# Learned estimates of DFT results for possibly hypothetical materials (not first-principles results)

Al4 Pt1 Tm1 (space group Cmcm), diffusion of interstitial aluminum, path: the easiest by ML-r2SCAN on a learned potential's paths → diffusion energy barrier 0.37 eV
MnCu3 (space group Pm-3m), Cu migration by the vacancy mechanism, path: the easiest by ML-r2SCAN on a learned potential's paths → diffusion energy barrier 0.66 eV
SrAg6Sn6 (space group Immm), Sr migration by the interstitial mechanism, path: the easiest by ML-r2SCAN on a learned potential's paths → diffusion energy barrier 0.71 eV
Nb1 O4 Y1 (space group P2/c), yttrium vacancy hopping, ion charge: 3, path: the easiest by ML-r2SCAN on a learned potential's paths → diffusion energy barrier 2.62 eV